Rough figures, taken from calculations and perturbed at random.

Turning to Ga on Ge's site next to a vacancy of O in rutile GeO2 (P42/mnm), the approximate HSE06 metastable transition level below conduction band (+1/0) amounts to about 0.88 eV.
When the Sr-Si pair (Sr_{La}–Si_{La}) in A-type lanthanum oxide is treated with approximate HSE06, the metastable transition level below conduction band (-1/-2) is about 1.4 eV.
The approximate HSE06 value of the metastable transition level below conduction band (0/-1) for the C-C pair (C_{N}–C_{N}) in GaN (gallium nitride) is 2.4 eV.
For the metastable transition level below conduction band (0/-1) for the vacancy-vacancy pair (Vac_{Zr}–Vac_{O}) in HfZrO4 (HZO) (No. 7, ordered alloy structure) (remark: the host may rearrange around v_O–v_Zr(0)), the approximate HSE06 value is about 3.77 eV.
If approximate HSE06 is used for the H-vacancy pair (H_{i}–Vac_{O}) in alpha-alumina (No. 167), the resulting metastable transition level below conduction band (-1/-2) is about 0.85 eV.
According to approximate HSE06, the metastable transition level below conduction band (+4/+3) for N on O's site in ZrSiO4 (I41/amd) (remark: the host may rearrange around N_O(+4)) equals 4.47 eV.
As for the O-Ge pair (O_{i}–Ge_{La}) in hexagonal lanthanum oxide (remark: the host may rearrange around Ge_La–O_i(-3)), the metastable transition level below conduction band (-2/-3) with approximate HSE06 comes out at 2.32 eV.
Result for the N-N pair (N_{i}–N_{i}) in monoclinic hafnium oxide, approximate HSE06 level, metastable transition level below conduction band (+5/+4): 5.15 eV.
The approximate HSE06 prediction for the metastable transition level below conduction band (+3/+2) of the N-La pair (N_{O}–La_{Zr}) in HfZrO4 (HZO) (No. 7, ordered alloy structure) is about 3.9 eV.
The approximate HSE06 prediction for the metastable transition level below conduction band (+1/0) of a H interstitial (H_{i}) in cubic scandium oxide is about 0.43 eV.
Note that the approximate HSE06 metastable transition level below conduction band (-1/-2) for the O-Ti pair (O_{i}–Ti_{Hf}) in ferroelectric orthorhombic hafnium oxide is 4.33 eV.
[approximate HSE06] The metastable transition level below conduction band (+2/+1) for Re on Mo's site next to interstitial H in 2H-MoS2 (P63/mmc) is 0.58 eV.
The predicted metastable transition level below conduction band (+2/+1) for Ga on Zn's site next to a vacancy of Zn in InGaZnO4 (P2/m, an ordered alloy) (remark: the host may rearrange around Ga_Zn–v_Zn(+2); a lower state of Ga_Zn–v_Zn(+2) may be missing), using approximate HSE06, is about 1.72 eV.
If you need the metastable transition level below conduction band (-2/-3) for the La-Ge pair (La_{Al}–Ge_{Al}) in alpha-alumina (remark: some electrons of Ge_Al–La_Al(-3) may be the host's own), approximate HSE06 gives 0.67 eV.
